Machine-learning estimates, not calculations

HfO2 in P21/c, Y substituting Hf and migrating via a Hf vacancy with charge -5, monoclinic
functional: ML-estimated HSE06
diffusion barrier: 2.72 eV

GaSb, interstitial S atoms in charge state 0, zinc-blende
functional: ML-estimated r2SCAN
migration barrier: 0.82 eV

rutile SnO2, O-site Br with an adjacent O vacancy in the +3 charge state
functional: ML-estimated r2SCAN
migration energy: 2.17 eV

AlAs, vacancy-mediated Cu_Al (V_Al partner) carrying total charge -5, zinc-blende
functional: surrogate r2SCAN
migration barrier: 1.73 eV

MgO in Fm-3m, Cl_O with a neighbouring V_O [+1], rock-salt
functional: ML-r2SCAN
diffusion barrier: 4.81 eV

AlN in P63mc, Pd migration by the interstitial mechanism, wurtzite, charge +1
functional: ML-predicted r2SCAN
migration enthalpy: 0.89 eV

rhombohedral LaAlO3, H in interstitial configuration carrying total charge +1
functional: estimated r2SCAN
long-range migration barrier: 0.51 eV

Cu2O, interstitially diffusing As with charge +3, cuprite
functional: surrogate r2SCAN
long-range migration barrier: 0.82 eV

fluorite-type CoSi2, Cr_Co + V_Co complex
functional: ML-r2SCAN
migration barrier: 2.52 eV

crystalline InGaZnO4, with Ga and Zn ordered in rows, Ta interstitial [+1]
functional: surrogate r2SCAN
energy barrier for diffusion (excluding formation): 1.05 eV

monoclinic ZrO2, +3 state of W atom at an interstitial site
functional: ML-predicted r2SCAN
migration energy: 2.65 eV

ZnSe, Ti interstitial in the +4 charge state, zinc-blende
functional: ML-estimated HSE06
energy barrier for diffusion (excluding formation): 1.85 eV